C12H12SrCl2N2O2 (P-1) was studied in ML-r2SCAN+rVV10 (remark: without LO-TO splitting), where its highest zone-center phonon equals 3560 cm⁻¹.
Within ML-r²SCAN, orthorhombic AgAs₂Cu₂GaS₈ (C222₁, no. 20) (remark: without LO-TO splitting) is found to have a highest zone-center phonon of 410 cm⁻¹.
rhombohedral Li₁₅NaO₈ (R3m, no. 160) was studied in ML-r²SCAN (remark: without LO-TO splitting), where its highest zone-center phonon equals 721 cm⁻¹.
Within ML-r2SCAN+rVV10, tetragonal Se₉TaV (I4̄2m, no. 121) (remark: without LO-TO splitting) is found to have a highest zone-center phonon of 341 cm⁻¹.
monoclinic O₁₆Sn₇Ti (P2/m, no. 10) was studied in ML-r²SCAN (remark: without LO-TO splitting), where its highest zone-center phonon equals 776 cm⁻¹.
Within ML-r2SCANh, Mn2SnSiSe4 (P3121) (remark: without LO-TO splitting) is found to have a highest zone-center phonon of 398 cm⁻¹.
orthorhombic CaN₆Ta₄ (Cmcm, no. 63) was studied in ML-r²SCAN (remark: without LO-TO splitting), where its highest zone-center phonon equals 741 cm⁻¹.
orthorhombic LiS₄SnTl (Imma, no. 74) was studied in ML-r²SCAN (remark: without LO-TO splitting), where its highest zone-center phonon equals 361 cm⁻¹.
monoclinic Ge₃Mg₂O₈ (C2/m, no. 12) was studied in ML-HSE (remark: without LO-TO splitting), where its highest zone-center phonon equals 759 cm⁻¹.
orthorhombic CoPS (Pca2₁, no. 29) was studied in ML-r²SCAN (remark: without LO-TO splitting), where its highest zone-center phonon equals 479 cm⁻¹.
Within ML-r²SCAN, BaCaCoN2 (C2/m) (remark: without LO-TO splitting) is found to have a highest zone-center phonon of 648 cm⁻¹.
rhombohedral CrGeMn₃Se₈ (R3m, no. 160) was studied in ML-r²SCAN (remark: without LO-TO splitting), where its highest zone-center phonon equals 271 cm⁻¹.